Provenance: each value below was estimated by a machine-learned model emulating the named method, and none was calculated or measured. Some random noise has been added.

What does surrogate r2SCAN meta-GGA give for the interfacial dopant segregation energy of interstitial nitrogen sitting between the Gd5Si3 film and the Si (111) surface (remark: an idealized interface)? -3.85 eV.
Note that the surrogate r2SCAN meta-GGA dopant segregation energy for the Hf0.7Al0.3O1.59N0.18/SiGe (100) interface with interstitial gold (remark: an idealized interface; a learned potential made the glass) is -0.6 eV.
The short answer is that the surrogate r2SCAN meta-GGA segregation energy (best interface site versus semiconductor bulk, negative values favour pile-up) for arsenic occupying one Si site at the junction of CrGe and Si (111) (remark: an idealized interface) is about -0.4 eV.
The surrogate r2SCAN meta-GGA interfacial segregation energy (energy at the preferred interface site, taking the semiconductor interior as zero) for the chlorine interstitial where Al2O3 meets Si3Ge (001) (remark: an idealized interface; a learned potential made the glass) is about -2.9 eV.
As for an extra scandium atom between lattice sites located at the Si (100)/Al2Hf2O7 boundary (remark: an idealized interface; a learned potential made the glass), the segregation energy per atom (most stable interface position minus a position inside the semiconductor) with surrogate r2SCAN meta-GGA comes out at -3.6 eV.
Property: segregation energy per atom (most stable interface position minus a position inside the semiconductor); system: the Zn_i defect at the Ge (110) face beneath a layer of Ti2Pd (remark: an idealized interface); surrogate r2SCAN meta-GGA value: -2.2 eV.
Q: What is the surrogate r2SCAN meta-GGA segregation energy (best interface site versus semiconductor bulk, negative values favour pile-up) for a single tantalum interstitial at the SiGe3 (001) face beneath a layer of ZrN0.19O1.71 (remark: an idealized interface; a learned potential made the glass)? A: about -2.66 eV.
According to surrogate r2SCAN meta-GGA, the dopant segregation energy (best interface site relative to the semiconductor interior, negative if the interface is preferred) for an interstitial scandium atom where CaAl2 (relaxed from COD 1010450) meets Si (111) (remark: an idealized interface) equals -0.53 eV.
Property: segregation energy (negative when the best interface site is more stable than a site inside the semiconductor); system: the nitrogen interstitial at the junction of VGe2 (CrSi2 type) and Si (111) (remark: an idealized interface); surrogate r2SCAN meta-GGA value: about -1.7 eV.
For one sulfur atom in an interstitial position where C49-TiSi2 meets Ge (110) (remark: an idealized interface), surrogate r2SCAN meta-GGA gives the interfacial segregation energy as about -2.8 eV.
Property: segregation energy; system: beryllium on the Si sublattice at the buried interface of Al0.6Si0.4O1.7-covered Si (100) (remark: an idealized interface; a learned potential made the glass); surrogate r2SCAN meta-GGA value: about -0.90 eV.
Estimated best-site segregation energy for one vanadium atom in an interstitial position placed at the Y5Ge3-on-Si (111) interface (remark: an idealized interface) (surrogate r2SCAN meta-GGA): -1.69 eV.
At the surrogate r2SCAN meta-GGA level, the interfacial dopant segregation energy for the Pt_i defect at the Cu2As/Si (100) interface (remark: an idealized interface) is about -0.8 eV.
With exchange and correlation described by surrogate r2SCAN meta-GGA, the interface segregation energy for tungsten at an interstitial site at the interface that Si (100) forms with MoN (remark: an idealized interface) is -2.01 eV.
In this work, the segregation energy (best interface site versus semiconductor bulk, negative values favour pile-up) for interstitial nitrogen at the boundary between Si (111) and a film of Sn (white tin) (remark: an idealized interface) at the surrogate r2SCAN meta-GGA level is about -1.0 eV.
Surrogate r2SCAN meta-GGA | an extra cobalt atom between lattice sites at the interface of Si (110) with an overlayer of PdCu3 (relaxed from COD 5910109) (remark: an idealized interface) | dopant segregation energy | about -2.35 eV
The table lists the surrogate r2SCAN meta-GGA interfacial dopant segregation energy for the ErSi/Ge (100) heterointerface hosting the Sb_Ge substitutional defect (remark: an idealized interface) as -1.3 eV.
Estimated best-site segregation energy (interface minus semiconductor interior) for the NiGe (MnP type)/Si (110) heterointerface hosting a single platinum interstitial (remark: an idealized interface) (surrogate r2SCAN meta-GGA): -1.7 eV.
